The numbers that follow are not calculations or measurements: all are machine-learned estimates of what the specified method would give. Some random noise has been added.

The segregation energy per dopant atom for the Ru_i defect at the ScGe/Si(001) interface (remark: an idealized interface), according to ML-predicted r²SCAN, is -2.34 eV.
For a complex of the titanium interstitial and iron at a substitutional site in α-Ge, the ML-predicted HSE association energy for neutral pair from neutral constituents (energy cost of separating the pair) is 2.8 eV.
This section concerns the Se-on-Si substitution where YGa meets Si(111) (remark: an idealized interface), whose segregation energy per atom (most stable interface position minus a position inside the semiconductor) in ML-predicted r²SCAN is about -4.5 eV.
System: the Cd-H pair ($\mathrm{Cd_{Si}}$–$\mathrm{H_{Ge}}$) in zincblende SiGe (long-range-ordered alloy); functional: ML-predicted HSE; pair binding energy (neutral defects, positive = bound): 1.84 eV.
As for a vacant site bordered by one Be and two Zn in substitutional positions in diamond cubic Si (Fd-3m), the total binding energy (fully separated minus clustered, neutral charge states throughout) with ML-predicted HSE comes out at 4.93 eV.
ML-predicted HSE E_bind for neutral defects (positive = bound) for the antimony–gold complex (Sb_As–Au_Ga) in CuAu-type In0.5Ga0.5As (ordered alloy phase): about 0.31 eV.
For reference, the ML-predicted r2SCAN+rVV10 relaxed work of separation (impurity left on the energetically preferred surface) for rock salt-structured ZrN(001) coated with Cu(001), with 6.0 atoms of F per square nanometre at the boundary (remark: this method has passed no lab check, and failed one on pairs that react) is 1.0 J/m².
The predicted relaxed adhesion energy (work per area to split the interface, minimized over which surface keeps the impurity) for the NiAl(110)/anti-CdI2-structured Ta2C(01-12) interface after the addition of 2.9e14 atoms/cm² of B (remark: this method has passed no lab check, and failed one on pairs that react), using ML-predicted r2SCAN+rVV10, is 3.4 J/m².
The table lists the ML-predicted HSE pairing energy for neutral defects (> 0 is attractive) for the complex formed by Pd substituting for Ge and the W interstitial (Pd$_\text{Ge}$–W$_\text{i}$) in zincblende Si$_{0.5}$Ge$_{0.5}$ (alloy with ordered site occupancy) as 2.09 eV.
Evaluating the association energy (energy cost of separating the pair) for neutral defects for a nearest-neighbor Sb_O–F_O pair in rutile tin dioxide with ML-predicted HSE gives about 0.7 eV.
Entry for Au(111) deposited over Cr at a dose of 6.2e14 cm^-2 on rutile-structured RuO2(100) (remark: not checked against measurements): ML-predicted r²SCAN separation energy per unit area (after relaxation, impurity kept on the side that minimizes the energy) = 0.80 J/m².
Based on ML-predicted r²SCAN, the bulk-to-interface transfer energy (dopant energy at the best interface site minus that in the semiconductor) for one Zn atom in an interstitial position located at the Si(110)/LaGe boundary (remark: an idealized interface) is estimated at about -2.8 eV.
For the interface segregation energy (referenced to the dopant inside the semiconductor, negative if the best interface site attracts it) of the V5Si3/Ge(001) interface with vanadium at an interstitial site (remark: an idealized interface), ML-predicted r²SCAN yields -3.3 eV.
Entry for Tl (hcp) on SiGe(001) with C on a host lattice site at the interface (remark: an idealized interface): ML-predicted r²SCAN segregation energy per atom (most stable interface position minus a position inside the semiconductor) = -0.3 eV.
System: Sn on a host lattice site placed at the RhBi (relaxed from COD 9008914)-on-Si(001) interface (remark: an idealized interface); functional: ML-predicted r²SCAN; segregation energy (minimum dopant energy over interface sites minus its energy within the semiconductor): about -0.1 eV.
